Estimates, from a fitted model

For each compound: ML-estimated thermal conductivity [W m⁻¹ K⁻¹]; ML-estimated Debye temperature [K]
I4/m Rb1.44Mn2.47Ti5.53O16 is 2.32 519
CrIO is 5.8 240
P4_2/mnm Ag5CsO3 is 0.86 150
P6_3mc Al0.37Ga0.63N is 34.9 703
antimony pentafluoride is 2.57 234
Cd0.57Mn0.43Te is 1.52 157
Hf3N6W is 5.2 404
Pbam Al2Ba5P6 is 1.20 262
Fe5O12Sc3 is 7.8 606
CCd2 is 16.7 291
P2_1/c Cl2O5 is 2.20 210
Ge3NiP4 is 8.5 436
Mn2Se7Tb2 is 1.34 224
EuFe2Ga3 is 5.2 301
Na6Se7Sn5Te3 is 0.59 180
Gd6Mo2Ni2O29Ti6 is 1.73 464